Predictions of a model fitted to DFT for possibly hypothetical materials (not calculations).

Within ML-r2SCAN, rhombohedral Y3GaO6 (space group R-3) (at 300 K) is found to have an isotopically pure lattice thermal conductivity of 8.5 W/(m K).

Within ML-r2SCAN+rVV10, monoclinic GdTeCl (space group C2/c) (at 300 K) is found to have an isotopically pure lattice thermal conductivity of 1.97 W/(m K).

orthorhombic Y4Bi8Se9S9 (space group C222) was studied in ML-r2SCAN+rVV10, where its mean lattice thermal conductivity with one isotope of each element at 300 K by the Boltzmann equation in r2SCAN equals 1.39 W/(m K).

Rb4Si2Se9 (space group C2/c) was studied in ML-r2SCAN+rVV10, where its mean lattice thermal conductivity with one isotope of each element at 300 K by the Boltzmann equation in r2SCAN equals 0.41 W/(m K).

Within ML-r2SCAN+rVV10, tetragonal Cu2CdSiS4 (space group I-42m) (temperature: 300) is found to have a mean lattice thermal conductivity with one isotope of each element at 300 K by the Boltzmann equation in r2SCAN of 4.4 W/(m K).

Within ML-r2SCAN+rVV10, Cs6Cu3SbMo4S16 (space group P21212) (at 300 K) is found to have an isotopically pure lattice thermal conductivity of 0.46 W/(m K).

Within ML-r2SCAN+rVV10, Ag2CdSnTe2Se2 (space group C2) is found to have a mean lattice thermal conductivity with one isotope of each element at 300 K by the Boltzmann equation in r2SCAN of 0.56 W/(m K).

Within ML-r2SCAN+rVV10, orthorhombic Ba8Ge16Te21Se7S12 (space group Pnma) is found to have a mean lattice thermal conductivity with one isotope of each element at 300 K by the Boltzmann equation in r2SCAN of 0.44 W/(m K).

Sc2Al4Si9Ni9O36 (space group Ia-3d) (at 300 K) was studied in ML-r2SCAN+U, where its isotopically pure lattice thermal conductivity equals 7.1 W/(m K).

Within ML-r2SCAN+rVV10, BaCa2Te3 (space group Immm) (at 300 K) is found to have an isotopically pure lattice thermal conductivity of 4.2 W/(m K).

orthorhombic Ca2LaGeS4Cl3 (space group Cmc21) was studied in ML-r2SCAN, where its mean lattice thermal conductivity with one isotope of each element at 300 K by the Boltzmann equation in r2SCAN equals 0.83 W/(m K).

Within ML-r2SCAN, rhombohedral GaGeH3CO3 (space group R-3) is found to have a mean lattice thermal conductivity with one isotope of each element at 300 K by the Boltzmann equation in r2SCAN of 5.7 W/(m K).

Within ML-r2SCAN, triclinic Ga2SeS5 (space group P1) is found to have a mean lattice thermal conductivity with one isotope of each element at 300 K by the Boltzmann equation in r2SCAN of 2.63 W/(m K).

rhombohedral Ca2NbSbO6 (space group R3) (at 300 K) was studied in ML-r2SCAN, where its isotopically pure lattice thermal conductivity equals 2.65 W/(m K).

Within ML-r2SCAN, monoclinic Sr4Ca2Ge3O12 (space group P21/c) (at 300 K) is found to have an isotopically pure lattice thermal conductivity of 1.20 W/(m K).

triclinic Mg5Ta4O15 (space group P1) (temperature: 300) was studied in ML-r2SCAN, where its mean lattice thermal conductivity with one isotope of each element at 300 K by the Boltzmann equation in r2SCAN equals 4.6 W/(m K).

Within ML-r2SCAN+U, monoclinic K3FeO3 (space group C2/m) (at 300 K) is found to have an isotopically pure lattice thermal conductivity of 1.38 W/(m K).

Within ML-r2SCAN, orthorhombic NaZr2N3 (space group Cmcm) is found to have a mean lattice thermal conductivity with one isotope of each element at 300 K by the Boltzmann equation in r2SCAN of 11.5 W/(m K).

Within ML-r2SCAN+rVV10, trigonal BaSnTe2 (space group P321) is found to have a mean lattice thermal conductivity with one isotope of each element at 300 K by the Boltzmann equation in r2SCAN of 0.70 W/(m K).

Within ML-r2SCAN, rhombohedral Be2SeS (space group R3m) (at 300 K) is found to have an isotopically pure lattice thermal conductivity of 95 W/(m K).

LiCaYMg3N4 (space group Pc) was studied in ML-r2SCAN, where its mean lattice thermal conductivity with one isotope of each element at 300 K by the Boltzmann equation in r2SCAN equals 6.5 W/(m K).

monoclinic Ba6RhN2I3 (space group C2/m) (temperature: 300) was studied in ML-r2SCAN, where its mean lattice thermal conductivity with one isotope of each element at 300 K by the Boltzmann equation in r2SCAN equals 0.97 W/(m K).

tetragonal Mg4Ga4Se9S (space group I4mm) (at 300 K) was studied in ML-r2SCAN, where its isotopically pure lattice thermal conductivity equals 3.6 W/(m K).

tetragonal MgGa2SiAs4 (space group I-42m) (temperature: 300) was studied in ML-r2SCAN, where its mean lattice thermal conductivity with one isotope of each element at 300 K by the Boltzmann equation in r2SCAN equals 22.1 W/(m K).